Machine-learning estimates, not calculations

Formula; Theory; Remark; Result
cubic V(110)/monoclinic CuAl(001) stack; ML-estimated r2SCAN+rVV10; -; work of separation per unit area 3.97 J/m2
cubic PrHg(100)/cubic TiRu(111) stack; ML-estimated r2SCAN+rVV10; -; work of separation per unit area 3.76 J/m2
P4/mbm Ta3B2(110) on Fd-3m ScNi2(111); ML-estimated r2SCAN+rVV10; -; work of separation per unit area 4.75 J/m2
cubic Ir(100)/rhombohedral InSe(0001) stack; ML-estimated r2SCAN+rVV10; this method failed a lab check: work of separation; work of separation per unit area 1.47 J/m2
tetragonal NbP(001)/W(100) (Im-3m) stack; ML-estimated r2SCAN+rVV10; -; work of separation per unit area 4.62 J/m2
I41/amd TiO2(101) on Pa-3 ZnSe2(110); ML-estimated r2SCAN+rVV10; -; work of separation per unit area 0.31 J/m2
cubic NdCd(111)/hexagonal Ta₂GaC(0001) stack; ML-estimated r2SCAN+rVV10; -; work of separation per unit area 3.29 J/m2
hexagonal PbI₂(0001)/tetragonal TeO₂(110) stack; ML-estimated r2SCAN+rVV10; -; work of separation per unit area 0.18 J/m2
Fm-3m Cu(111) on P6222 CrSi2(10-10); ML-estimated r2SCAN+rVV10; this method failed a lab check: work of separation; work of separation per unit area 2.97 J/m2
orthorhombic CaZrO₃(001)/cubic RbBr(110) stack; ML-estimated r2SCAN+rVV10; -; work of separation per unit area 0.54 J/m2
cubic V₃Si(110)/orthorhombic ScSi(010) stack; ML-estimated r2SCAN+rVV10; -; work of separation per unit area 3.28 J/m2
hexagonal AuSn(10-11)/cubic AuZn(100) stack; ML-estimated r2SCAN+rVV10; -; work of separation per unit area 2.1 J/m2
Fm-3m Yb(111) on Cmc21 WP2(111); ML-estimated r2SCAN+rVV10; -; work of separation per unit area 2.44 J/m2
Al(111) coating on rock salt-structured BaO(001); ML-estimated r2SCAN+rVV10; this method failed a lab check: a work of adhesion's change between two substrates; interface separation energy 1.06 J/m2
cubic ScS(100)/cubic Au(111) stack; ML-estimated r2SCAN+rVV10; -; work of separation per unit area 1.85 J/m2
tetragonal Ni₂B(110)/trigonal PbSb₂O₆(10-11) stack; ML-estimated r2SCAN+rVV10; this method failed a lab check: work of separation; work of separation per unit area 2 J/m2
orthorhombic Pd₃Te₂(010)/cubic LuMg(110) stack; ML-estimated r2SCAN+rVV10; -; work of separation per unit area 2.83 J/m2
cubic SrMg(100)/tetragonal Ba₃In₂O₆(001) stack; ML-estimated r2SCAN+rVV10; this method failed a lab check: work of separation; work of separation per unit area 1.58 J/m2
Fm-3m K2S(111) on Fm-3m ThO2(111); ML-estimated r2SCAN+rVV10; -; work of separation per unit area 0.26 J/m2
tetragonal Nb₅Se₄(100)/TiSi₂(010) (Cmcm) stack; ML-estimated r2SCAN+rVV10; -; work of separation per unit area 1.25 J/m2
tetragonal TaAs(103)/rhombohedral Ag₃AsS₃(11-20) stack; ML-estimated r2SCAN+rVV10; this method failed a lab check: work of separation; work of separation per unit area 0.98 J/m2
I-42d ZnCN2(110) on Cmc21 K2Se3(110); ML-estimated r2SCAN+rVV10; -; work of separation per unit area 0.44 J/m2
cubic NbN(100)/cubic VRh₃(100) stack; ML-estimated r2SCAN+rVV10; -; work of separation per unit area 3.59 J/m2
Pnma Ir3Si4(100) on I-4 Zr3Te(100); ML-estimated r2SCAN+rVV10; -; work of separation per unit area 3.47 J/m2